Estimates, from a fitted model

# ML-estimated zero-frequency dielectric constant
HgAs4 | 21.9
PdRb4O4 | 8.3
magnesium germanium diphosphide (MgGeP2) | 10.8
Tb3Cl7F6 | 7.7
Pb0.92Zr0.08Br2 | 33.2
VBaLiO4 | 10.7
NdBa4B3O10 | 12.3
Ta0.41Nb0.59AgO3 | 394
Sn0.9Ti0.1O2 | 15.6
La0.1Ti0.9TbTaO6 | 34.3
Ba1.7Sr0.3TbNbCe0.018O6.036 | 40.1
Al3P4AuO16 | 4.81
LiGa(SO4)2 | 7.0
AlO6PTi | 9.7
Mo3Ni5Li4Se3O22 | 9.1
Sr3P1.5Nb0.5O8 | 10.8